monoclinic Ga$_{5}$Mg$_{3}$Ni$_{2}$O$_{17}$V$_{3}$ (P2$_{1}$) by ML-r²SCAN+U => effective mass of a hole (m*$_{h}$) 17.5 m_0
monoclinic AlIn$_{3}$Mg$_{2}$S$_{10}$Zn$_{2}$ (P2$_{1}$/m), carriers: holes by ML-HSE06 with spin-orbit coupling where it matters, averaged at 300 K, over all directions => average hole effective mass (HSE06) 1.34 m_0
Sc2Rh2SeO7 (P212121) by ML-r2SCAN => effective mass of a hole (m*$_{h}$) 5.7 m_0
rhombohedral B$_{2}$H$_{8}$KNa (R-3m) by ML-r2SCAN => effective mass of a hole (m*$_{h}$) 3.5 m_0
K6AlTl3Cr2F18 (P-1) by ML-r²SCAN+U => effective mass of a hole (m*$_{h}$) 36 m_0
triclinic C$_{12}$H$_{12}$Cl$_{4}$N$_{2}$O$_{2}$U (P-1) by ML-r²SCAN+rVV10 => effective mass of a hole (m*$_{h}$) 8.8 m_0
Cs2CoP4O12 (Cc) by ML-r²SCAN+U => effective mass of a hole (m*$_{h}$) 22.8 m_0
Sr2Ge3Ru6W4O32 (P-3m1) by ML-r2SCAN => effective mass of a hole (m*$_{h}$) 4.3 m_0